Formula	Space group	Theory	Refractive index at 589 nm
C15H17B5S2	P-1, no. 2	ML-r2SCAN+rVV10 shifted to the HSE06 gap	2.0